monoclinic Rh<sub>7</sub>SnBi<sub>2</sub>Te<sub>2</sub> (space group No. 12) / ML-DFT (r2SCAN) / bulk modulus B 113 GPa
orthorhombic Ba<sub>8</sub>Bi<sub>3</sub>PTe<sub>2</sub> (space group No. 65) / ML-r2SCAN+rVV10 / bulk modulus B 27.4 GPa